- RbYW<sub>0.2</sub>Te<sub>1.8</sub>O<sub>6</sub>: ML-estimated band gap ~ 3.50 electron-volts
We study LiAlCr<sub>4</sub>Te<sub>8</sub>, whose ML-estimated band gap is 1.17 eV.